Estimated by a model fitted to DFT

ML-HSE06 run on wurtzite AlN [P63mc], calcium in place of one aluminum atom paired with a Li_i interstitial finished: energy lowering upon pairing, Ca_Al(-1) + Li_i(+1) → Ca_Al–Li_i(0) = 0.86 eV
surrogate HSE06 run on CaF2 [Fm-3m], B migration by the interstitial mechanism, fluorite-type, charge +1 finished: activation energy for migration = 0.94 eV
surrogate r2SCAN run on bixbyite Y2O3, Mn(i) in the +1 charge state finished: energy barrier for diffusion (excluding formation) = 0.8 eV
ML-predicted HSE06 run on sapphire (Al2O3), nearest-neighbor pair of Si replacing an O atom and La substituting for Al finished: binding energy of the -1 complex = 0.64 eV